Approximate values from a learned model for materials that may not exist (not simulated directly).

[ML-GGA-PBEsol] Ti4Si2N3 [P63/mmc], neutral N vacancy, N-rich: E_f = 2.8 eV
[ML-r²SCAN+rVV10] a-B0.48Nb0.48Zr0.04Ox (remark: a learned potential made the glass): gravimetric density = 3.4 g/cm³